Neural-network predictions

Calculations on the junction between β-Al1.5In0.25Ga0.25O3 and β-(AlxGa1−x)2O3 (x = 0.625), pseudomorphic on β-Al0.75Ga1.25O3(010) with an ML model of a dielectric-dependent hybrid+SOC (remark: this method failed a lab check) yield a conduction band lineup (β-Al1.25Ga0.75O3 measured from β-Al1.5In0.25Ga0.25O3) of 0.39 eV.

With an ML model of a dielectric-dependent hybrid+SOC, we obtain for the junction between SrHfxSn1−xO3 (x = 0.5) and SrZrO3, pseudomorphic on Ba0.5Pb0.5Sn0.5Ti0.5O3(001) (remark: this method failed a lab check) a conduction band lineup (SrZrO3 measured from SrHf0.5Sn0.5O3) of -0.80 eV.